Surrogate-model predictions for possibly hypothetical materials.

According to ML-r²SCAN+rVV10 and HSE06, Mn2CaSb2 in P-3m1, No. 164 has a high-frequency dielectric constant ε∞ of 10.
According to ML-HSE06, In-site Sn in InTm2Na3Se6 in C2/m, No. 12 (remark: further charges may be stable; 4f levels left out) has a donor level (+1/0) above Ev of 1.2 eV.
At the ML-r²SCAN+D3 level, amorphous Ge11Sb14Se75 (remark: a learned potential made the glass) shows a ΔEf of -0.1 eV/atom.
According to ML-r²SCAN, Co9Se8Cl14 in P-1, No. 2 has a shear modulus of 14 GPa.
According to ML-r²SCAN+rVV10, Sr2RaTe3 in P-3m1, No. 164 (temp. 300 K) has a lattice thermal conductivity κ_pure of isotopically pure material of 5 W/m-K.
According to ML-r²SCAN+rVV10 with HSE06 band edges, a Bi2TeO5(100) (Aem2)/SiO2(001) (I-42d) heterostructure has a valence-band edge of Bi2TeO5 above that of SiO2 of 2.5 eV.
At the ML-r²SCAN level, ErMnSi in Pnma (remark: 4f levels left out) shows an estimated energy gap of 0.0 eV.
At the ML-r²SCAN+rVV10 level, a film of Zr2Ni(211) (I4/mcm) on Zr3Al3C5(0001) (P63/mmc) (remark: this method failed a lab check) shows a work of separation W_sep of 3.3 J/m².
According to ML-r²SCAN+rVV10, a film of BaTiSi3O9(0001) (P-6c2) on CuInS2(101) (I-42d) (remark: this method failed a lab check) has a work of separation W_sep of 1.2 J/m².
At the ML-r²SCAN level, Mn3RuPt12 in P4/mmm shows an estimated energy gap of 0.0 eV.
At the ML-r²SCAN+rVV10 level, C6H8Ge2I2N2 in P-1 shows a bulk modulus K of 11 GPa.
According to ML-r²SCAN, MoCu6InO6 in P1, No. 1 has a bare plasma frequency ωpl of 1.3 eV.
At the ML-r²SCAN+U+rVV10 level, Cs2Cu6Ge3Mo4O25 in P21/m shows an estimated energy gap of 2.2 eV.
At the ML-r²SCAN level, the largely disordered CaIr/a-ZrO2 interface (remark: a learned potential made the glass) shows an ideal work of separation with unrelaxed surfaces of 4.1 J/m².
According to ML-r²SCAN+rVV10 with HSE06 band edges, a SrF2(111) (Fm-3m)/Bi2Te3(0001) (R-3m) heterostructure has a valence-band edge of SrF2 above that of Bi2Te3 of -4.1 eV.
At the ML-r²SCAN level, the Y3Sr/a-SiO2 interface (remark: a learned potential made the glass; this method failed a lab check) shows an effective work function of 3.0 eV.
According to ML-r²SCAN, Te2FeRh4In in Pmmn has a bulk modulus K of 140 GPa.
According to ML-r²SCAN with HSE06 band edges, a vacant H site in NaHSO4 in P21/c, No. 14 (under the most favorable growth conditions for the defect) (remark: further charges may be stable) has a defect formation energy at mid-gap of -0.2 eV.
According to ML-r²SCAN with HSE06 band edges, S-site N in Ag3PS4 in Pmn21, No. 31 (remark: further charges may be stable) has an acceptor ionization energy (0/-1) of 0.4 eV.
At the ML-r²SCAN+rVV10 with HSE06 band edges level, Gd on Hg's site in HgCd3S4 in P-43m (in the growth that favours it most) (remark: further charges may be stable) shows a defect formation energy at mid-gap of 0.6 eV.
According to ML-r²SCAN+U, C10H17BN4O5 in P21, No. 4 (remark: without LO-TO splitting) has a top zone-centre optical mode of 3384 cm-1.
According to ML-r²SCAN, the (1 0 0) NbLiN2 surface in I-42d, No. 122 has an ionisation energy of 3.9 eV.
At the ML-r²SCAN+U level, Ga2N5·2H2O in C2/c shows an effective mass of holes of 6 mₑ.
According to ML-r²SCAN, TaV8Zn3Pd2C4 in P-6m2 has an estimated energy gap of 0.0 eV.
At the ML-r²SCAN level, the (0 0 1) TiSc2Sb3 surface in I4/mmm, No. 139 shows a fluorine adsorption energy calculated with the r²SCAN functional of -1.3 eV.
According to ML-r²SCAN, a neutral vacant Li site in AlLiSeS in I212121, No. 24 (Li-rich chemical potentials) has an E_form of 3.9 eV.
At the ML-r²SCAN+rVV10 with HSE06 band edges level, CuPd(110)/SiO2(101) (α-cristobalite structure) shows an n-type SBH of 4.0 eV.
At the ML-r²SCAN with HSE06 band edges level, F on O's site in Ba6CaZr(BO3)6 in R-3 (in the growth that favours it most) (remark: further charges may be stable) shows a defect formation energy at mid-gap of 0.2 eV.
At the ML-r²SCAN+rVV10 with HSE06 band edges level, monolayer SnS on AuAl2(111) (remark: this method failed a lab check) shows an n-type SBH of 0.9 eV.
According to ML-HSE06, the (11-20) GaBi3O6 surface in R-3, No. 148 (from the bulk band edges) has an ionisation energy of 5.3 eV.
According to ML-r²SCAN, ordered Ba1.5Sr0.5SiO4 in P-3, No. 147 has an ε(0) of 17.
At the ML-r²SCAN level, the (0001) surface of SrZnPH in P3m1 shows an ionisation energy of 4.4 eV.